compound; symmetry; case; method; ionization potential (IP) [eV]
O15 Te4 Y2; #2; (010) slab, from the bulk band edges; ML-HSE06; 8.93
α-CeS2; -; (100) slab, from the bulk band edges; ML-r2SCAN; 5.57
VSbO4; C2/c; (010) surface, from the bulk band edges; ML-r2SCAN; 7.10
Ni1 O5 Si2; #63; (021) slab, from the bulk band edges; ML-r2SCAN+U; 7.42
Ca2 Cr1 O6 Sb1; #14; (001) slab, from the bulk band edges; ML-HSE06; 5.16
In3 N4 Y1; #55; (021) slab, from the bulk band edges; ML-r2SCAN; 4.68
Ba1 Ca11 O16 Sr4; #139; (101) slab, from the bulk band edges; ML-r2SCAN; 3.79
Cs2Rb3ReO6; C2/m; (011) surface, from the bulk band edges; ML-r2SCAN; 2.73
Bi2 O11 Po4; #14; (011) slab, from the bulk band edges; ML-HSE06; 5.84
Ba2ZnSb2; Ibam; (010) surface, from the bulk band edges; ML-HSE06; 3.14
Al1 Lu1 O3; #62; (112) slab, from the bulk band edges; ML-HSE06; 8.16
Cs2 Hg1 Se4 Si1; #70; (115) slab, from the bulk band edges; ML-HSE06; 5.25